{"formula": "Cu2BeO3", "sg": "Pmmn", "xc": "ML-r2SCAN+U+rVV10", "remark": "without LO-TO splitting", "highest-frequency Γ mode without LO–TO splitting [cm-1]": 839}
{"formula": "Hf2Ti2Cu9P3O20", "sg": "P-1", "xc": "ML-r2SCAN+U", "remark": "without LO-TO splitting", "highest-frequency Γ mode without LO–TO splitting [cm-1]": 1091}
{"formula": "GeSb5AsC3", "sg": "P2/m", "xc": "ML-r2SCAN", "remark": "without LO-TO splitting", "highest-frequency Γ mode without LO–TO splitting [cm-1]": 1125}
{"formula": "Ca3P2O8", "sg": "C2/m", "xc": "ML-HSE06", "remark": "without LO-TO splitting", "highest-frequency Γ mode without LO–TO splitting [cm-1]": 1106}
{"formula": "K3Na3PbCl8", "sg": "R-3m", "xc": "ML-r2SCAN+rVV10", "remark": "without LO-TO splitting", "highest-frequency Γ mode without LO–TO splitting [cm-1]": 215}
{"formula": "TaCr2SbPt2O12", "sg": "P42nm", "xc": "ML-PBEsol+U", "remark": "without LO-TO splitting", "highest-frequency Γ mode without LO–TO splitting [cm-1]": 810}
{"formula": "strontium dialuminate", "sg": "Pnma", "xc": "ML-r2SCAN", "remark": "without LO-TO splitting", "highest-frequency Γ mode without LO–TO splitting [cm-1]": 985}
{"formula": "Zr3NbSb", "sg": "C2/m", "xc": "ML-r2SCAN+rVV10", "remark": "without LO-TO splitting", "highest-frequency Γ mode without LO–TO splitting [cm-1]": 237}
{"formula": "Ba2PbUS6", "sg": "C2/m", "xc": "ML-r2SCANh", "remark": "without LO-TO splitting", "highest-frequency Γ mode without LO–TO splitting [cm-1]": 364}
{"formula": "Cd2FeSbO6", "sg": "C2/m", "xc": "ML-r2SCAN", "remark": "without LO-TO splitting", "highest-frequency Γ mode without LO–TO splitting [cm-1]": 715}
{"formula": "Ca2NbVO7", "sg": "P21", "xc": "ML-r2SCAN", "remark": "without LO-TO splitting", "highest-frequency Γ mode without LO–TO splitting [cm-1]": 940}
{"formula": "Sr5Au2O8", "sg": "I4/mmm", "xc": "ML-r2SCAN", "remark": "without LO-TO splitting", "highest-frequency Γ mode without LO–TO splitting [cm-1]": 574}
{"formula": "Zr3Cr5S8O4", "sg": "Cc", "xc": "ML-r2SCAN+U", "remark": "without LO-TO splitting", "highest-frequency Γ mode without LO–TO splitting [cm-1]": 573}
{"formula": "ZrSnF6", "sg": "P2/c", "xc": "ML-PBE0", "remark": "without LO-TO splitting", "highest-frequency Γ mode without LO–TO splitting [cm-1]": 582}
{"formula": "ordered In0.5Ga0.5F3", "sg": "Pbcn", "xc": "ML-r2SCAN", "remark": "without LO-TO splitting", "highest-frequency Γ mode without LO–TO splitting [cm-1]": 648}
{"formula": "Cd2GeP4", "sg": "Pnma", "xc": "ML-r2SCAN+rVV10", "remark": "without LO-TO splitting", "highest-frequency Γ mode without LO–TO splitting [cm-1]": 447}
{"formula": "KFe(HPO3)2", "sg": "P63mc", "xc": "ML-r2SCAN+U", "remark": "without LO-TO splitting", "highest-frequency Γ mode without LO–TO splitting [cm-1]": 2577}
{"formula": "zinc fluoride", "sg": "P3121", "xc": "ML-r2SCAN0", "remark": "without LO-TO splitting", "highest-frequency Γ mode without LO–TO splitting [cm-1]": 566}
{"formula": "Sr2MgVO6", "sg": "P21/c", "xc": "ML-r2SCAN+U", "remark": "without LO-TO splitting", "highest-frequency Γ mode without LO–TO splitting [cm-1]": 767}
{"formula": "NbGd2", "sg": "Fd-3m", "xc": "ML-r2SCAN", "remark": "without LO-TO splitting", "highest-frequency Γ mode without LO–TO splitting [cm-1]": 164}
{"formula": "lithium tetracyanoborate", "sg": "P-43m", "xc": "ML-r2SCAN", "remark": "without LO-TO splitting", "highest-frequency Γ mode without LO–TO splitting [cm-1]": 2283}
{"formula": "Y8C3Se4S", "sg": "R-3m", "xc": "ML-r2SCAN", "remark": "without LO-TO splitting", "highest-frequency Γ mode without LO–TO splitting [cm-1]": 457}
{"formula": "Y2S3", "sg": "Cmc21", "xc": "ML-HSEsol", "remark": "without LO-TO splitting", "highest-frequency Γ mode without LO–TO splitting [cm-1]": 348}
{"formula": "Hf2TiPt4Sb4", "sg": "I-42m", "xc": "ML-r2SCAN", "remark": "without LO-TO splitting", "highest-frequency Γ mode without LO–TO splitting [cm-1]": 243}
{"formula": "BiRuTe", "sg": "P21/c", "xc": "ML-r2SCAN", "remark": "without LO-TO splitting", "highest-frequency Γ mode without LO–TO splitting [cm-1]": 236}
{"formula": "Ba2(Te2O5)(TeO3)", "sg": "P-1", "xc": "ML-r2SCAN", "remark": "without LO-TO splitting", "highest-frequency Γ mode without LO–TO splitting [cm-1]": 783}
{"formula": "Y5Rh4", "sg": "Cmce", "xc": "ML-r2SCAN", "remark": "without LO-TO splitting", "highest-frequency Γ mode without LO–TO splitting [cm-1]": 198}
{"formula": "Tc2O2F3", "sg": "C2/c", "xc": "ML-r2SCAN", "remark": "without LO-TO splitting", "highest-frequency Γ mode without LO–TO splitting [cm-1]": 767}
{"formula": "NaMg(SO4)N·2H2O", "sg": "P21/m", "xc": "ML-r2SCAN", "remark": "without LO-TO splitting", "highest-frequency Γ mode without LO–TO splitting [cm-1]": 3701}
{"formula": "bismuth triiodide", "sg": "R-3", "xc": "ML-r2SCAN+U+rVV10", "remark": "without LO-TO splitting", "highest-frequency Γ mode without LO–TO splitting [cm-1]": 145}
{"formula": "yttrium tantalate", "sg": "P2/c", "xc": "ML-PBEsol", "remark": "without LO-TO splitting", "highest-frequency Γ mode without LO–TO splitting [cm-1]": 808}
{"formula": "Cr2HfO4", "sg": "I41/amd", "xc": "ML-r2SCAN+U", "remark": "without LO-TO splitting", "highest-frequency Γ mode without LO–TO splitting [cm-1]": 754}